Rough figures, taken from calculations and perturbed at random

Calculations on S$_\text{i}$ diffusion in α-quartz germania (charge state +2) with approximate r2SCAN meta-GGA yield an E$_{mig}$ for 3D diffusion of 1.28 eV.
Calculations on Li migration by the interstitial mechanism in SnO2 (space group P42/mnm) (rutile, charge +1) with approximate r2SCAN meta-GGA yield a migration barrier along [0 0 1] of 0.06 eV.
Calculations on Zn$_\text{i}$ diffusion in rock-salt magnesia (charge state +2) with approximate r2SCAN meta-GGA yield an E$_{mig}$ for 3D diffusion of 0.91 eV.
With approximate r2SCAN meta-GGA, we obtain for Ni$_\text{i}$ diffusion in wurtzite beryllia (charge state +2, unpaired electrons: 2) an energy barrier for migration within the (0 0 1) plane of 1.92 eV.
With approximate HSE06 hybrid DFT, we obtain for Ni$_\text{i}$ diffusion in θ-aluminum oxide (charge state +2, unpaired electrons: 2) a migration barrier along [0 1 0] of 0.33 eV.
With approximate HSE06 hybrid DFT, we obtain for Sn migration by the vacancy mechanism in ZnO (space group P63mc) (wurtzite, on Zn's site, paired with a vacancy of Zn, charge 0) an energy barrier for migration within the (0 0 1) plane of 1.64 eV.
With approximate HSE06 hybrid DFT, we obtain for H$_\text{i}$ diffusion in β-gallium(III) oxide (charge state +1) a migration barrier along [0 1 0] of 0.06 eV.
Calculations on Au$_\text{i}$ diffusion in diamond-cubic silicon (charge state +1) with approximate HSE06 hybrid DFT yield an E$_{mig}$ for 3D diffusion of 0.17 eV.
With approximate r2SCAN meta-GGA, we obtain for Au migration by the interstitial mechanism in CaF2 (space group Fm-3m) (fluorite-type, charge -1) (remark: In r2SCAN a form with the displaced host atom further from the guest, or the host further rearranged, lies up to 0.6 eV below the lowest compact form; The lowest form's or the saddle's largest moves, in the smaller cell and then in HSE06, add up to over 0.8 Å, so HSE06's value is less sure) an energy barrier for migration within the (1 1 1) plane of 0.1 eV.
Calculations on Y migration by the vacancy mechanism in GaSb (space group F-43m) (zinc-blende, on Ga's site, paired with a vacancy of Ga, charge -3) with approximate r2SCAN meta-GGA (remark: The lowest form's or the saddle's largest moves, in the smaller cell and then in HSE06, add up to over 0.8 Å, so HSE06's value is less sure) yield an E$_{mig}$ for 3D diffusion of 2.09 eV.
With approximate r2SCAN meta-GGA, we obtain for Au$_\text{i}$ diffusion in tetragonal STO (charge state +3) (remark: r2SCAN's barrier changed by -0.31 eV from the smaller supercell to the larger, so it may not be converged in the cell's size) an E$_{mig}$ for 3D diffusion of 3.11 eV.
Calculations on Hf$_\text{i}$ diffusion in wurtzite gallium(III) nitride (charge state +2) with approximate r2SCAN meta-GGA (remark: In r2SCAN a form with the displaced host atom further from the guest, or the host further rearranged, lies up to 0.1 eV below the lowest compact form) yield an energy barrier for migration within the (0 0 1) plane of 1.68 eV.
With approximate HSE06 hybrid DFT, we obtain for Fe migration by the interstitial mechanism in In2O3 (space group Ia-3) (bixbyite, charge +2, unpaired electrons: 4) an E$_{mig}$ for 3D diffusion of 1.13 eV.
Calculations on Fe$_\text{i}$ diffusion in ordered crystalline IGZO (charge state +2, unpaired electrons: 4) with approximate r2SCAN meta-GGA yield a migration barrier along [0 1 0] of 0.83 eV.
Calculations on La$_\text{i}$ diffusion in bixbyite yttria (charge state +3) with approximate r2SCAN meta-GGA yield an E$_{mig}$ for 3D diffusion of 1.62 eV.
Calculations on F migration by the interstitial mechanism in ZrSiO4 (space group I41/amd) (zircon-type, charge -1) with approximate HSE06 hybrid DFT yield a migration barrier along [0 0 1] of 0.28 eV.